Surrogate-model predictions

Ti(101̄0) on top of Al(100)
functional: ML-estimated r²SCAN+rVV10
interfacial work of separation: 3.67 J/m²

BaAg₂(112) on top of Nb₃B₂(100)
functional: ML-estimated r²SCAN+rVV10
interfacial work of separation: 1.99 J/m²

RhSi(100) on top of CuAl₂(211)
functional: ML-estimated r²SCAN+rVV10
interfacial work of separation: 2.72 J/m²

P63/mmc Ti3AlC2(0001) on I41md TaAs(103)
functional: ML-estimated r²SCAN+rVV10
interfacial work of separation: 3.71 J/m²